{"formula": "CaSnO3/K0.5Ag0.5Ta0.5Sb0.5O3 on PrScO3(001)", "xc": "an ML model of a dielectric-dependent hybrid + SOC", "remark": "this method failed a lab check", "hole barrier from the first layer into the second [eV]": -0.6}
{"formula": "β-Ga2O3/β-Al0.25In0.5Ga1.25O3 heterojunction, pseudomorphic on β-Al0.25In0.5Ga1.25O3(010)", "xc": "an ML model of a dielectric-dependent hybrid + SOC", "remark": "this method failed a lab check", "hole barrier from the first layer into the second [eV]": -0.1}